1. tetragonal WO9S2 in P-4m2, V_W migration, ion charge: 1, path: the easiest: ML-HSE06 on a learned potential's paths migration barrier 2.3 eV
2. rhombohedral CuZn2O3 in R3, V_O migration, ion charge: -2, path: the easiest: ML-HSE06 on a learned potential's paths migration barrier 1.0 eV
3. triclinic ZnBiO3 in P-1, O_i migration, path: the easiest: ML-r2SCAN on a learned potential's paths migration barrier 1.1 eV
4. trigonal SnSe2 in P-3m1, V_Se migration, ion charge: -2, path: the easiest: ML-HSE06 on a learned potential's paths migration barrier 1.2 eV
5. trigonal Na5CuO4H2 in P-31m, O_i migration, ion charge: 1, path: the easiest: ML-r2SCAN on a learned potential's paths migration barrier 0.9 eV
6. orthorhombic Mg2GeO4 in Pnma, V_O migration, ion charge: -2, path: the easiest: ML-r2SCAN on a learned potential's paths migration barrier 0.9 eV
7. cubic InTiCu2 in Fm-3m, Cu_i migration, path: the easiest: ML-r2SCAN on a learned potential's paths migration barrier 0.0 eV
8. Ag3PO4 in P-43n, Ag migration by the vacancy mechanism, charge: 1, path: the easiest: ML-r2SCAN on a learned potential's paths migration barrier 0.0 eV